## Cs₆ScAs₃Se₂₁(113̄) surface [P2₁/c]
ML-r²SCAN results
IP: 4.63 eV

## CaZnTe₂(110) surface [I4̄2d]
ML-r2SCAN+rVV10 results
IP: 5.47 eV

## TlPaTiO₅(100) surface [C2/c]
ML-r2SCAN+rVV10 results
IP: 6.15 eV

## PbS [P-31m], (11-21) surface
ML-r²SCAN results
IP: 4.59 eV

## InGaSe₅(201̄) surface [C2/m]
ML-r2SCAN+rVV10 results
IP: 5.45 eV

## Se₁₆O₃₁(101̄) surface [C2]
ML-r2SCAN+rVV10 results
IP: 6.89 eV

## Na₄Cu₃GaO₈(010) surface [P2/m]
ML-r²SCAN results
IP: 4.99 eV

## Fr₂Y₄O₇(010) surface [P2₁/c]
ML-r2SCAN+rVV10 results
IP: 3.23 eV